crystal, symmetry, case, method, remark, result
CaLa2MgS5, I4/mcm, "Pd on Mg's site, in the growth that favours it most", ML-r2SCAN with HSE06 band edges, further charges may be stable, formation energy with Fermi level in mid gap 0.6 eV
orthorhombic TiRaF6, Cmme, point defect Vac_{F}, ML-r2SCAN with HSE06 band edges, further charges may be stable, transition level above valence band (0/-1) 6.8 eV
tetragonal Ru3IrSn3Ag3Fe2, I-42d, -, ML-r2SCAN meta-GGA, -, energy of formation 0.0 eV per atom
monoclinic bismuth telluride (Bi2Te3), C2/m, point defect F_{i}, "an ML model of the study of a defect (r2SCAN+rVV10, against HSE06's band edges)", further charges may be stable, "defect's formation energy in mid-gap, under the growth that favours it 0.8 eV"
Ta alloyed with Ni (T = 600 K), -, -, ML-r2SCAN meta-GGA, -, free energy of segregation to grain boundaries -1.3 eV
NbN(100)/ML BiOI, -, -, ML-r2SCAN+rVV10 with HSE06 band edges, this method failed a lab check, electron barrier -0.8 eV
monoclinic Bi2ScNaRb2Cl12, P21/c, -, ML-r2SCAN+rVV10, -, energy of formation -1.9 eV per atom
PdCu3 on a ZnS(001) substrate, -, -, ML-r2SCAN with HSE06 band edges, this method failed a lab check, electron barrier 1.6 eV
cubic barium hydride (BaH2), Fm-3m, (331) surface, ML-r2SCAN meta-GGA, -, ionization potential 4.2 eV
Sr16Ge15VO48, Fm-3m, -, ML-rev-vdW-DF2, -, predicted band gap 0.0 eV
Zn2SnO4, Cmmm, "Zn on Sn's site, in the growth that favours it most", ML-r2SCAN with HSE06 band edges, further charges may be stable, formation energy with Fermi level in mid gap 2.6 eV
tetragonal CuGa5ZnO10, P4/m, -, ML-r2SCAN meta-GGA, -, hole mass 4 m_e
cubic indium oxide (In2O3), Ia-3, point defect Eu_{In}, "an ML model of the study of a defect (r2SCAN, against HSE06's band edges, with one trapped carrier's self-interaction removed)", further charges may be stable, "defect's formation energy in mid-gap, under the growth that favours it 0.6 eV"
NdTe(100) [Fm-3m] on top of BaTiO3(110) [P4mm], -, -, ML-r2SCAN+rVV10 with HSE06 band edges, this method failed a lab check; 4f levels left out, electron barrier 0.0 eV
orthorhombic Nb2BaLi2O7, Cmc21, -, ML-r2SCAN meta-GGA, without LO-TO splitting, top optical phonon 871 cm⁻¹
monoclinic Sc3BeC2H2F, P21/c, -, "ML-r2SCAN, quasi-harmonic to first order", -, mean linear thermal expansion at 300 K by r2SCAN 10 10⁻⁶/K
beta-lutetium pyrosilicate, -, point defect Zr_{Lu}, ML-HSE06 hybrid DFT, further charges may be stable, transition level above valence band (+1/0) 5.3 eV
amorphous Sb88Al12 oxide, -, -, an ML model of a learned potential, -, density 4.3 g/cm³
rhombohedral Cu2CdBeTe2O2, R3m, -, ML-r2SCAN+rVV10, -, bulk modulus 82 GPa
orthorhombic AuTaGe, Cmcm, -, ML-r2SCAN meta-GGA, -, energy of formation -0.1 eV per atom
orthorhombic GaIn2As3, Cmc21, -, ML-r2SCAN+rVV10, -, predicted band gap 0.4 eV
Y on an AlN(10-10) substrate, -, -, ML-r2SCAN with HSE06 band edges, this method failed a lab check, electron barrier 2.3 eV
rhombohedral CoGa2Hf3Ge4Te2, R3m, -, ML-r2SCAN+rVV10, -, predicted band gap 0.0 eV
tetragonal Ga2ZnRu2, P4/mbm, -, ML-r2SCAN meta-GGA, -, mean linear thermal expansion at 300 K 10 ppm/K
Rh(110) [Fm-3m] deposited on ZnS(110) [F-43m], -, -, ML-r2SCAN+rVV10, this method failed a lab check, work of separation 2.3 J/m²
β-In0.25Al0.75GaO3/β-Al1.25In0.25Ga0.5O3 interface grown on β-Al0.25Ga1.75O3(001), -, -, an ML model of a dielectric-dependent hybrid + SOC, this method failed a lab check, hole barrier from the first layer into the second 0.2 eV
ZrSc3Ni2O8, P2/m, (10-1) surface, ML-r2SCAN meta-GGA, -, surface energy 1.1 J/m²
rhombohedral Ba2MgB2O6, R-3m, point defect Si_{B}, ML-r2SCAN with HSE06 band edges, further charges may be stable, transition level above valence band (0/-1) 3.5 eV
AgMg2InSe4, I-42m, (102) surface, ML-r2SCAN meta-GGA, -, ionization potential 5.9 eV
trigonal GaAu2Mg7, P3m1, -, ML-r2SCAN meta-GGA, -, plasma frequency 5.3 eV
tetragonal AlMg2AgO4(001) surface, I-42m, from the bulk band edges, ML-r2SCAN+rVV10, -, ionization potential 5.6 eV
cubic Ca3SiC, Pm-3m, -, ML-r2SCAN meta-GGA, -, bulk modulus 52 GPa